Task: estimate the ML-r2SCAN+rVV10 result for SrIn₂Bi in Cmcm.
Answer: bulk modulus 37.5 GPa

Q: What does ML-r2SCAN give for B₂₆As₃ in P1̄?
A: The bulk modulus is 188 GPa.

Q: What does ML-r2SCAN give for Pt₄Au₅P in P6₃22?
A: The bulk modulus is 183 GPa.

Task: estimate the ML-r2SCAN result for NbVWMo3 in C2/m.
Answer: bulk modulus 253 GPa

Task: estimate the ML-r2SCAN+rVV10 result for K₂SeI₆ in I4/m.
Answer: bulk modulus 14.5 GPa

Q: What does ML-r2SCAN give for SrIrPtO₆ in P312?
A: The bulk modulus is 102 GPa.

Task: estimate the ML-r2SCAN result for Bi₂MgHg in Fm3̄m.
Answer: bulk modulus 46.9 GPa

Q: What does ML-r2SCAN+rVV10 give for GeNbS₄ in C2/m?
A: The bulk modulus is 42.3 GPa.

Task: estimate the ML-r2SCAN result for Co21In2Si6 in R3m.
Answer: bulk modulus 202 GPa

Task: estimate the ML-r2SCAN+rVV10 result for Ba₃Mo₂Ge₃O₁₂ in Ia3̄d.
Answer: bulk modulus 127 GPa

Task: estimate the ML-r2SCAN result for PbCaTeO₆ in P321.
Answer: bulk modulus 111 GPa

Task: estimate the ML-r2SCAN result for Nd₂MgRuO₆ in P2₁/c.
Answer: bulk modulus 168 GPa

Q: What does ML-r2SCAN give for Sr2Pt3Au in R-3m?
A: The bulk modulus is 118 GPa.

Q: What does ML-r2SCAN+U+rVV10 give for Sr₆Na₂MnW₆O₂₄·12H₂O in R3̄m?
A: The bulk modulus is 57 GPa.

Task: estimate the ML-r2SCAN result for Y₄Pt₅Zn in C2/m.
Answer: bulk modulus 117 GPa

Task: estimate the ML-PBEsol result for Nd₃Cu₄Ge₄ in Immm.
Answer: bulk modulus 103 GPa

Q: What does ML-r2SCAN give for MnCo3Al3 in R-3m?
A: The bulk modulus is 153 GPa.

Task: estimate the ML-r2SCAN result for LaSr₆Cu₄ in P6̄m2.
Answer: bulk modulus 22.9 GPa

Q: What does ML-r2SCAN give for YCu₃Cr₂ in Cmmm?
A: The bulk modulus is 104 GPa.

Q: What does ML-r2SCAN give for Na₂V₁₁Zn₃Se₄S₁₈ in I4̄m2?
A: The bulk modulus is 75 GPa.

Task: estimate the ML-r2SCAN result for Mg₈Zn₂₁Cd₃Ga₄ in P3̄m1.
Answer: bulk modulus 68 GPa

Q: What does ML-r2SCAN give for CaLa2SnN4 in Cmcm?
A: The bulk modulus is 103 GPa.

Q: What does ML-r2SCAN give for HfMnCo₂ in P4/mmm?
A: The bulk modulus is 166 GPa.

Q: What does ML-r2SCAN+rVV10 give for Mg₄Zr₃ScNb₂ in P6₃mc?
A: The bulk modulus is 74 GPa.

Q: What does ML-r2SCAN give for Zr₃Au₃CoAs₂ in P6̄2m?
A: The bulk modulus is 148 GPa.

Task: estimate the ML-r2SCAN result for VMn4Ga3 in P4/mmm.
Answer: bulk modulus 93 GPa

Task: estimate the ML-r2SCAN result for ScNbW₆Cu in P4/nmm.
Answer: bulk modulus 218 GPa

Task: estimate the ML-r2SCAN result for BaSr₃P₆N₂O₂₄ in P3̄1m.
Answer: bulk modulus 57 GPa

Q: What does ML-r2SCAN+U give for CoF₂ (cobaltous fluoride) in P3̄1m?
A: The bulk modulus is 113 GPa.

Q: What does ML-r2SCAN give for Ba13La13Mg2Al2 in C2/m?
A: The bulk modulus is 15.3 GPa.

Task: estimate the ML-r2SCAN result for Ag₂Mg₂ThGeO₄(AsO₄)₂ in I4₁/acd.
Answer: bulk modulus 123 GPa

Q: What does ML-r2SCAN give for Hf₂ZrSbC₂ in P6₃/mmc?
A: The bulk modulus is 171 GPa.